Machine-learning estimates, not calculations

At the ML-predicted r2SCAN level, Ni migration by the interstitial mechanism in SiC (P63mc) (4H, charge +1) shows a migration barrier of 1.63 eV. At the ML-estimated r2SCAN level, Iᵢ migration in In₂O₃ (Ia3̄, No. 206) (bixbyite, singly positive) shows a migration barrier of 1.2 eV. At the ML-predicted r2SCAN level, interstitial vanadium diffusion in InP (F4̄3m, No. 216) (zinc-blende, net charge +4) shows a migration barrier of 1.94 eV. At the estimated HSE06 level, Agᵢ migration in C (Fd3̄m, No. 227) (diamond-cubic, singly positive) shows a migration barrier of 3.97 eV. At the estimated HSE06 level, diffusion of Ti-site Ca via Ti vacancies in TiO₂ (I4₁/amd, No. 141) (anatase, net charge -6) shows a migration barrier of 2.14 eV. At the estimated r2SCAN level, Gaᵢ migration in ZnSe (F4̄3m, No. 216) (zinc-blende, singly positive) shows a migration barrier of 0.99 eV. At the ML-estimated HSE06 level, diffusion of Si-site Nb via Si vacancies in Si (Fd3̄m, No. 227) (diamond-cubic, doubly positive) shows a migration barrier of 1.96 eV. At the estimated r2SCAN level, Siᵢ migration in AlAs (F4̄3m, No. 216) (zinc-blende, singly negative) shows a migration barrier of 0.87 eV. At the ML-predicted HSE06 level, Coᵢ migration in HfSiO₄ (I4₁/amd, No. 141) (zircon-type, triply positive) shows a migration barrier of 1.14 eV. At the estimated r2SCAN level, Coᵢ migration in Al₅Y₃O₁₂ (Ia3̄d, No. 230) (garnet, doubly positive) shows a migration barrier of 0.6 eV. At the ML-predicted r2SCAN level, diffusion of N-site Cl via N vacancies in Si₂N₂O (Cmc2₁, No. 36) (orthorhombic, singly positive) shows a migration barrier of 4.71 eV. At the ML-estimated r2SCAN level, diffusion of Hf-site Cd via Hf vacancies in HfO₂ (P2₁/c, No. 14) (monoclinic, net charge -6) shows a migration barrier of 2.49 eV. According to estimated r2SCAN, Inᵢ migration in ZrSiO₄ (I4₁/amd, No. 141) (zircon-type, triply positive) has a migration barrier of 0.36 eV. At the ML-r2SCAN level, Y migration by the vacancy mechanism in Co (P63/mmc) (hcp, on Co's site, paired with a vacancy of Co) shows a migration barrier of 1.28 eV. At the ML-predicted r2SCAN level, Co migration by the interstitial mechanism in CaF2 (Fm-3m) (fluorite-type, charge +3) shows a migration barrier of 2.19 eV. According to estimated r2SCAN, Clᵢ migration in Y₂O₃ (Ia3̄, No. 206) (bixbyite, singly negative) has a migration barrier of 1.69 eV.